# Surrogate-model predictions for known or invented materials (not simulated directly)

1. MnSn2Pt3Se12 (space group C2/m, no. 12): ML-r2SCAN+rVV10 (remark: without LO-TO splitting) highest Γ-point phonon frequency 250 cm⁻¹